Machine-learning estimates, not calculations

Crystal	Functional	Remark	Result
MgTiO3(0001) with an Y(0001) overlayer	ML-predicted r2SCAN+rVV10	this method failed a lab check: a work of adhesion's change between two substrates	interfacial cleavage energy 2.31 J/m²
Pm-3m YZn(100) on Immm K2PtS2(011)	ML-predicted r2SCAN+rVV10	this method failed a lab check: work of separation	work of separation (WoS) 0.98 J/m²
PtIn2(111) [Fm-3m]/AgCl(100) [Fm-3m] junction	ML-predicted r2SCAN+rVV10	this method failed a lab check: work of separation	work of separation (WoS) 0.93 J/m²
YAlO3(001) with a Ti(0001) overlayer	ML-predicted r2SCAN+rVV10	this method failed a lab check: a work of adhesion's change between two substrates	interfacial cleavage energy 2.55 J/m²
F-43m ScNiSb(110) on P4/nmm BaHCl(001)	ML-predicted r2SCAN+rVV10	-	work of separation (WoS) 0.47 J/m²
ZrC(110) with a Fe(110) overlayer	ML-predicted r2SCAN+rVV10	this method has passed no lab check, and failed one on pairs that react	interfacial cleavage energy 4.54 J/m²
CuZn(110) on LaAlO3(10−14) (rhombohedral perovskite structure)	ML-predicted r2SCAN+rVV10	this method failed a lab check: a work of adhesion's change between two substrates	interfacial cleavage energy 1.09 J/m²
4H-structured SiC(10−10) with a Ta(110) overlayer	ML-predicted r2SCAN+rVV10	this method failed its lab check	interfacial cleavage energy 3.87 J/m²
Ca2SnO4(111) [Pbam]/TlInSe2(211) [I4/mcm] junction	ML-predicted r2SCAN+rVV10	-	work of separation (WoS) 0.89 J/m²
VRh3(100) [Pm-3m]/FePt(101) [P4/mmm] junction	ML-predicted r2SCAN+rVV10	-	work of separation (WoS) 4.72 J/m²
Cu3Au(111) on Nb2C(01−12) (anti-CdI2 structure)	ML-predicted r2SCAN+rVV10	this method has passed no lab check, and failed one on pairs that react	interfacial cleavage energy 3.14 J/m²
Cr3C2(101) [Pnma]/AgCoO2(10-10) [P63/mmc] junction	ML-predicted r2SCAN+rVV10	this method failed a lab check: work of separation	work of separation (WoS) 2.79 J/m²
Bi2Ir2O7(100) [Fd-3m]/TiSi2(010) [Cmcm] junction	ML-predicted r2SCAN+rVV10	-	work of separation (WoS) 3.06 J/m²
Pm-3m LuPd(110) on Pnma NdBO3(101)	ML-predicted r2SCAN+rVV10	this method failed a lab check: work of separation	work of separation (WoS) 1.45 J/m²
Fm-3m CaF2(110) on P42/mnm MnF2(100)	ML-predicted r2SCAN+rVV10	-	work of separation (WoS) 0.67 J/m²
La(001) on Mo2C(111) (ζ-Fe2N structure)	ML-predicted r2SCAN+rVV10	this method has passed no lab check, and failed one on pairs that react	interfacial cleavage energy 3.08 J/m²
ZrTe3(001) [P21/m]/Y2BiO2(001) [I4/mmm] junction	ML-predicted r2SCAN+rVV10	-	work of separation (WoS) 2.2 J/m²
V(100) [Im-3m]/ZrO2(110) [P21/c] junction	ML-predicted r2SCAN+rVV10	this method failed a lab check: work of separation	work of separation (WoS) 2.22 J/m²
WC(10-10) [P-6m2]/AlInAs2(112) [P-4m2] [zincblende (110)] junction	ML-predicted r2SCAN+rVV10	this method failed a lab check: work of separation	work of separation (WoS) 1.72 J/m²
Pt3Sn(111) on WO3(−101) (monoclinic tungsten trioxide structure)	ML-predicted r2SCAN+rVV10	this method failed a lab check: a work of adhesion's change between two substrates	interfacial cleavage energy 0.63 J/m²
Pnma TiB(210) on Fm-3m AgCl(100)	ML-predicted r2SCAN+rVV10	this method failed a lab check: work of separation	work of separation (WoS) 1.64 J/m²
YCo5(11-21) [P6/mmm]/Cr3C2(001) [Pnma] junction	ML-predicted r2SCAN+rVV10	-	work of separation (WoS) 4.1 J/m²
Tb(10-11) [P63/mmc]/La2O3(0001) [P-3m1] junction	ML-predicted r2SCAN+rVV10	this method failed a lab check: work of separation	work of separation (WoS) 1.34 J/m²
TaRuSb(110) [F-43m]/InTaO4(110) [P2/c] junction	ML-predicted r2SCAN+rVV10	-	work of separation (WoS) 1.86 J/m²
Pt2Si(100) [I4/mmm]/SrAg5(0001) [P6/mmm] junction	ML-predicted r2SCAN+rVV10	-	work of separation (WoS) 2.55 J/m²
Ca-ended CaSnO3(010) with a CuAu(101) overlayer	ML-predicted r2SCAN+rVV10	this method failed a lab check: a work of adhesion's change between two substrates	interfacial cleavage energy 0.93 J/m²
Na(111) [Im-3m]/Ti3AlC(110) [Pm-3m] junction	ML-predicted r2SCAN+rVV10	-	work of separation (WoS) 1.33 J/m²
CaTi2O4(010) [Cmcm]/NaF(100) [Fm-3m] junction	ML-predicted r2SCAN+rVV10	this method failed a lab check: work of separation	work of separation (WoS) 0.95 J/m²
ZrGe(110) [Pnma]/TaB2(0001) [P6/mmm] junction	ML-predicted r2SCAN+rVV10	-	work of separation (WoS) 3.59 J/m²
Hf5Ge3(10-10) [P63/mcm]/TiRe(110) [Pm-3m] junction	ML-predicted r2SCAN+rVV10	-	work of separation (WoS) 4.98 J/m²
ZrPtGe(001) [Pnma]/Mo2GaC(10-10) [P63/mmc] junction	ML-predicted r2SCAN+rVV10	-	work of separation (WoS) 2.22 J/m²
Bi2MgO6(110) [P42/mnm]/Na2HgO2(001) [I4/mmm] junction	ML-predicted r2SCAN+rVV10	-	work of separation (WoS) 0.94 J/m²